Task: estimate the ML-DFT (r2SCAN) result for MnGa2IrN [P4/mmm].
Answer: spectral reflectance R(λ) at 450 nm 42.4 %

Task: estimate the ML-DFT (r2SCAN) result for MnIn6Ga [Cmc21].
Answer: spectral reflectance R(λ) at 450 nm 78.3 %